Surrogate-model predictions

Q: What does surrogate HSE06 give for arsenic interstitial migration in gallium nitride (GaN) (q = +1)?
A: The migration barrier is 1.27 eV.

Task: estimate the estimated HSE06 result for lithium incorporated on the aluminum sublattice paired with lithium incorporated on the aluminum sublattice (LiAl–LiAl) in rhombohedral LaAlO₃ (remark: shallow levels aren't counted).
Answer: (-/2-) level relative to the valence band maximum 1.18 eV

Q: What does estimated HSE06 give for calcium incorporated on the hafnium sublattice paired with lithium incorporated on the zirconium sublattice (CaHf–LiZr) in monoclinic ordered Hf₀.₅Zr₀.₅O₂ (space group #7) (modeled as an ordered alloy) (remark: shallow levels aren't counted)?
A: The (-/2-) level relative to the valence band maximum is 1.55 eV.

Task: estimate the estimated HSE06 result for silicon incorporated on the gallium sublattice paired with tellurium incorporated on the oxygen sublattice (SiGa–TeO) in monoclinic Ga₂O₃.
Answer: association energy (energy cost of separating the pair) for neutral defects -0.17 eV

Task: estimate the estimated HSE06 result for sulfur at a substitutional site paired with the beryllium interstitial (S(Ge)–Beᵢ) in Ge (remark: shallow levels aren't counted).
Answer: (2+/0) level's depth below the conduction band minimum 0.4 eV

Q: What does ML-predicted HSE06 give for niobium incorporated on the germanium sublattice paired with phosphorus incorporated on the germanium sublattice (NbGe–PGe) in rutile GeO₂ (space group #136)?
A: The association energy (energy cost of separating the pair) for neutral defects is 1.29 eV.

Task: estimate the ML-estimated HSE06 result for silicon incorporated on the gallium sublattice paired with an oxygen-site vacancy (SiGa–VO) in monoclinic indium gallium zinc oxide (InGaZnO₄) (space group #10) (modeled as an ordered alloy) (remark: shallow levels aren't counted).
Answer: (3+/+) level relative to the valence band maximum 2.45 eV

Q: What does estimated HSE06 give for Be on B's site next to Cl on N's site in BN (space group F-43m)?
A: The association energy (energy cost of separating the pair) for Be(B)⁻ + Cl(N)⁰ → (Be(B)-Cl(N))⁻ is 0.88 eV.

Task: estimate the ML-estimated HSE06 result for the manganese interstitial paired with the sodium interstitial (Mnᵢ–Naᵢ) in zinc oxide (ZnO).
Answer: association energy (energy cost of separating the pair) for Mnᵢ⁰ + Naᵢ⁺ + e⁻ → (Mnᵢ-Naᵢ)⁰ 0.23 eV

Task: estimate the estimated HSE06 result for K on Al's site next to interstitial N in wurtzite AlN (space group P63mc).
Answer: association energy (energy cost of separating the pair) for neutral defects 2.87 eV

Task: estimate the ML-HSE06 result for silver incorporated on the silicon sublattice paired with the beryllium interstitial (Ag(Si)–Beᵢ) in sinoite (Si₂N₂O) (remark: shallow levels aren't counted).
Answer: (0/-) level relative to the valence band maximum 2.97 eV

Task: estimate the estimated HSE06 result for iron at a substitutional site paired with tin at a substitutional site (FeC–SnC) in cubic C (space group #227) (remark: shallow levels aren't counted).
Answer: (0/-) level relative to the valence band maximum 3.68 eV